Machine-learning estimates (not calculations)

According to ML-HSE06, BaB2AsMg (I4mm) has an estimated band gap of 0.00 eV. At the ML-HSE06+D3 level, Mg4BiAsI4 (R3m, No. 160) shows an estimated band gap of 0.88 eV. According to ML-HSE06, Ag3FCl2 (Cc, No. 9) has an estimated band gap of 1.98 eV. At the ML-HSE06 level, potassium pentavanadate (P31m, No. 157) shows an estimated band gap of 3.38 eV. According to ML-HSE06, MgCaSrF6 (P-31c, No. 163) has an estimated band gap of 9.21 eV. According to ML-DD-r2SCANH with spin-orbit coupling, AuLa2Rb3S4 (P2_1/c, No. 14) has an estimated band gap of 2.22 eV. According to ML-DD-r2SCANH with spin-orbit coupling, Ga3YN4 (Pm) has an estimated band gap of 3.02 eV. According to ML-HSE06, PuTlNaCl6 (C2, No. 5) has an estimated band gap of 2.09 eV. At the ML-HSE06 level, Cr4Bi3YO12 (Ama2, No. 40) shows an estimated band gap of 3.38 eV. According to ML-HSE06, KLaTlCd4Cl13 (P-1) has an estimated band gap of 4.80 eV. According to ML-HSE06, NpKF5 (C2/c, No. 15) has an estimated band gap of 4.04 eV. According to ML-HSE06, LaY2P (R-3m) has an estimated band gap of 0.00 eV. According to ML-DD-r2SCANH with spin-orbit coupling, Na2Cu2HfTe4 (C2) has an estimated band gap of 1.94 eV. According to ML-evGW0, In2KRb3Br6 (C2/m, No. 12) has an estimated band gap of 5.25 eV. At the ML-HSE06 level, Ni6Cd6VTa3Mg3O26 (P-1, No. 2) shows an estimated band gap of 1.43 eV. According to ML-HSE06, In3O4 (Fd-3m, No. 227) has an estimated band gap of 0.00 eV. At the ML-HSE06 level, Mo5Sc36SO72 (P-1, No. 2) shows an estimated band gap of 3.76 eV. According to ML-DD-RSH-CAM with spin-orbit coupling, Al5SbSi2Te4 (Pnn2, No. 34) has an estimated band gap of 1.35 eV. At the ML-DD-r2SCANH with spin-orbit coupling level, Bi3LaGe5HBO17 (P1, No. 1) shows an estimated band gap of 5.52 eV. At the ML-HSE06 level, RaZnOTe (Cmcm) shows an estimated band gap of 2.31 eV. According to ML-HSE06, FeAgAsPdSe4 (I4_1/amd, No. 141) has an estimated band gap of 0.00 eV. At the ML-G0W0 with spin-orbit coupling level, hafnium carbodiimide (Pbcn, No. 60) shows an estimated band gap of 4.75 eV. At the ML-HSE06 level, Cs2SiI6 (Fm-3m, No. 225) shows an estimated band gap of 0.92 eV. According to ML-HSE06, C12H12BiCl3Sb2 (P-1, No. 2) has an estimated band gap of 3.44 eV. According to ML-HSE06+D3, SnCdAg2SeTe3 (P1, No. 1) has an estimated band gap of 0.85 eV. At the ML-HSE06 level, Hf6Y3NaH8N14 (P-1, No. 2) shows an estimated band gap of 2.81 eV. According to ML-HSE06, Sn3ZrO8 (P2, No. 3) has an estimated band gap of 4.05 eV. According to ML-HSEsol, BeCaSr3Te2C2O15 (C222_1, No. 20) has an estimated band gap of 4.57 eV. At the ML-DD-RSH-CAM with spin-orbit coupling level, AlCa2BaN3 (P2_1/c, No. 14) shows an estimated band gap of 3.28 eV. According to ML-HSE06, NiS4H6N14 (P-1, No. 2) has an estimated band gap of 3.48 eV. At the ML-HSE06 level, C2H4N12 (P21/c) shows an estimated band gap of 4.60 eV. At the ML-HSE06 level, boron disulfide (P2_1/c, No. 14) shows an estimated band gap of 3.31 eV.